Estimates, from a fitted model

Columns: ML-estimated thermal conductivity κ [W/(m K)]; ML-estimated shear modulus [GPa]; ML-estimated bulk modulus [GPa]; ML-estimated characteristic Debye temperature [K]; ML-estimated melting point [kelvin]
Rb2Mn2CuCl10 | 0.91 7.1 16 167 603
GaSnTe3 | 0.74 14 30 165 835
Zn3SSe2 | 7.3 30 70 291 1747
Ba3Ti3N2O6 | 2.25 58 110 383 1780
NiAs2W6 | 8.3 100 280 309 1978
NaBiTeO | 0.95 17 39 175 997
CF6 | 2.16 3.7 4.9 169 97.8
KSc(WO4)2 | 2.86 25 51 290 1501
Zn0.95Be0.05Se | 7.4 30 66 280 1673
DySmO3 | 2.09 73 150 399 2486
SnIn2Te4 | 0.65 15 26 166 898
Ni2Ge0.97C0.03 [Fm-3m] | 20.2 49 180 328 1308
ordered RbI0.4Cl0.6 | 1.61 6.3 14 136 917
ZrNiS | 7.4 70 140 398 1702
TmGeSb [F-43m] | 13.3 42 77 257 1470
Cs5Pd6Cl17 | 0.93 6.9 14 143 719
Mg2Ge0.59Si0.41 [Fm-3m] | 3.88 47 54 510 1347
Cd2Co4Ge3 | 31.0 67 140 359 1164
TlPb2Br5 (thallium dilead pentabromide) | 0.358 8 19 115 652
TbSmMnO5 | 2.17 78 160 447 2169
Hf3Pd3Sb4 | 2.33 52 120 256 1707
Yb2Ce2Mo2Se2O17 | 2.10 36 80 337 1532
In4AlSb5 | 4.87 24 49 218 876
Ni3(CdSe)2 | 9.9 31 80 229 1058